compound	space group	case	functional	remark	(0/-1) thermodynamic transition level above the valence band edge [eV]
AuGaS2	Cc	N_{S} center	ML-HSE06	further charges may be stable	0.33
SiSeS	C2/m	Ba_{Si} center	ML-HSE06	further charges may be stable	1.30
AgGaSeS	I212121	Ga vacancy	ML-r2SCAN with HSE06 band edges	further charges may be stable	0.69
TiSn3O8	Immm	Al_{Sn} center	ML-r2SCAN with HSE06 band edges	further charges may be stable	0.70
NaGeAlO4	I-4	V_{Na} center	ML-r2SCAN with HSE06 band edges	further charges may be stable	1.76
Sr2Mg2GeSi	P4mm	Li_{Mg} center	ML-HSE06	further charges may be stable	0.00
La4Zr3O12	P1	Nb_{Zr} center	ML-HSE06	further charges may be stable	4.58
MgCd4Te5	R3m	Li_{Mg} center	ML-r2SCAN+rVV10 with HSE06 band edges	further charges may be stable	0.08
HfSn3O8	Immm	V_{Sn} center	ML-r2SCAN with HSE06 band edges	further charges may be stable	1.78
ZnF2	P4_2/mnm	S_{F} center	ML-DD-RSH-CAM	further charges may be stable	6.56
Zn2Si2AsP3	C2	As vacancy	ML-HSE06	further charges may be stable	1.04
Cu2GaAlO4	P-3m1	H_{i} center	ML-HSE06	further charges may be stable	2.28